Rough figures, taken from calculations and perturbed at random

1. HfO2 in P21/c, F migration by the vacancy mechanism, monoclinic, on O's site, paired with a vacancy of O, charge +1: approximate DFT-r2SCAN E_m in the (1 0 0) plane 2.97 eV
2. TaC in Fm-3m, N migration by the vacancy mechanism, rock-salt, on C's site, paired with a vacancy of C: approximate DFT-r2SCAN 3D migration energy barrier E_m 3.67 eV
3. beryllium oxide in P6_3mc, Be-vacancy-assisted migration of Be-site Ni, wurtzite, q=-2, unpaired electrons: 2: approximate DFT-r2SCAN E_m in the (0 0 1) plane 1.75 eV
4. carbon in Fd-3m, migration of the Al interstitial, diamond-cubic, q=+3: approximate DFT-r2SCAN 3D migration energy barrier E_m 1.79 eV